Approximate values from a learned model (not first-principles results):

With ML-r2SCAN+rVV10, we obtain for F-43m BeTe(110) on Fm-3m Li2S(110) an interface dipole potential step ΔV of 1.3 eV.

With ML-r2SCAN+rVV10, we obtain for tantalum(V) nitride (110) [Cmcm] with a potassium fluoride (100) [Fm-3m] overlayer an interface dipole potential step ΔV of -2.9 eV.

With ML-r2SCAN+rVV10, we obtain for SiGe(110) [F-43m] with an InGa3N4(010) [Cm] [wurtzite (11-20)] overlayer an interface dipole potential step ΔV of -0.7 eV.

Calculations on Fm-3m Yb(110) on Imma Zn2SnO4(010) [spinel (110)] with ML-r2SCAN+rVV10 yield an interface dipole potential step ΔV of -1.5 eV.

With ML-r2SCAN+rVV10, we obtain for boron nitride (110) [F-43m] with a Pm(0001) [P63/mmc] overlayer an interface dipole potential step ΔV of -1.5 eV.

With ML-r2SCAN+rVV10, we obtain for scandium disilicate (010) [C2/m] with a molybdenum disulfide (0001) [R3m] overlayer an interface dipole potential step ΔV of -0.1 eV.

Calculations on 4H silicon carbide (10-10) with a copper aluminum disulfide (101) [I-42d] overlayer with ML-r2SCAN+rVV10 yield an interface dipole potential step ΔV of 0.2 eV.

With ML-r2SCAN+rVV10, we obtain for tin dioxide (100) [P42/mnm] with a barium iodide (101) [Pnma] overlayer an interface dipole potential step ΔV of -0.6 eV.

With ML-r2SCAN+rVV10, we obtain for neodymium oxybromide (001) [P4/nmm] with an yttrium scandate (100) [Pnma] overlayer an interface dipole potential step ΔV of 0.1 eV.

Calculations on barium stannate (110) [Pm-3m] with a zinc rhodium oxide (110) [Fd-3m] overlayer, coincidence cell 2 with ML-r2SCAN+rVV10 yield an interface dipole potential step ΔV of 0.3 eV.

Calculations on cesium dichloroiodide (11-20) [R-3m] with a mercuric iodide (001) [P42/nmc] overlayer with ML-r2SCAN+rVV10 yield an interface dipole potential step ΔV of 0.0 eV.

With ML-r2SCAN+rVV10, we obtain for P4/mbm Hf3Si2(111) on P63/mmc AgAlO2(10-10) an interface dipole potential step ΔV of -0.2 eV.

Calculations on Ia-3 Sc2O3(110) on Pm-3m SrZrO3(100) with ML-r2SCAN+rVV10 yield an interface dipole potential step ΔV of 0.1 eV.

With ML-r2SCAN+rVV10, we obtain for Pbcn Rh2O3(001) on C2/c GdNbO4(010) an interface dipole potential step ΔV of 0.8 eV.

With ML-r2SCAN+rVV10, we obtain for indium monoselenide (0001) [R3m] with a neodymium nitride (100) [Fm-3m] overlayer an interface dipole potential step ΔV of -1.1 eV.

With ML-r2SCAN+rVV10, we obtain for cesium hexachlorostannate (110) [Fm-3m] with a lanthanum lutetium oxide (100) [Pnma] overlayer, coincidence cell 2 an interface dipole potential step ΔV of 0.2 eV.